Li2YPuO6 (space group R-3) by ML-r2SCAN meta-GGA => r2SCAN band gap without spin-orbit coupling 1.95 eV